| crystal | space group | method | interband ε2 (0.5 eV) |
|---|---|---|---|
| rhombohedral MgZr2Rh4Si | R-3m | ML-DFT-r2SCAN | 49 |
| tetragonal GdGa | I4/mcm | ML-DFT-r2SCAN | 40 |
| Zr3Zn3NiGeC4 | Cmcm | ML-DFT-r2SCAN | 36 |
| monoclinic Pd5Sn | C2/m | ML-DFT-r2SCAN | 77 |
| monoclinic Sr6Ag3Zn | P2_1/m | ML-DFT-r2SCAN | 80 |
| cubic MgPdCuAu | F-43m | ML-DFT-r2SCAN | 44 |
| trigonal Y4TmZr2Sc2Zn12 | P-3m1 | ML-r2SCAN+rVV10 | 61 |
| orthorhombic BaTaAs2 | Fmm2 | ML-r2SCAN+rVV10 | 8 |
| La3Ag28Pt36Rh2 | P4/mbm | ML-DFT-r2SCAN | 111 |
| trigonal LaMgAl2In2Cu2 | P31m | ML-DFT-r2SCAN | 41 |
| orthorhombic Mg6Mn3Ga4Mo3Rh6 | Cmmm | ML-DFT-r2SCAN | 52 |
| trigonal MgTe5As3Pd3 | P-3m1 | ML-DFT-r2SCAN | 68 |
| tetragonal Y10Ti3Ge12TeN | I-4m2 | ML-DFT-r2SCAN | 44 |
| orthorhombic Ca4Mg5Rh16 | Cmm2 | ML-DFT-r2SCAN | 111 |
| orthorhombic CaCdGe | Pnma | ML-DFT-r2SCAN | 4.0 |
| CuSi2Ti3 | Cmmm | ML-DFT-r2SCAN | 57 |
| orthorhombic Ca6PrGa5 | Cmmm | ML-DFT-r2SCAN | 68 |
| tetragonal Ba2Al9Zn6Ga3Si | P-4m2 | ML-DFT-r2SCAN | 85 |
| trigonal Ag32IrPd40Pt7 | P312 | ML-DFT-r2SCAN | 109 |
| cubic Mg2Sc8Ag5Au5 | Im-3m | ML-DFT-r2SCAN | 102 |
| SrPtAgGa2 | P-6 | ML-DFT-r2SCAN | 67 |
| monoclinic Ac24Y3In6CoPt3 | P2/m | ML-DFT-r2SCAN | 74 |
| tetragonal Y5P4S | I4/mmm | ML-r2SCAN+rVV10 | 2.7 |
| rhombohedral Zr5Ir4Cr | R3m | ML-DFT-r2SCAN | 72 |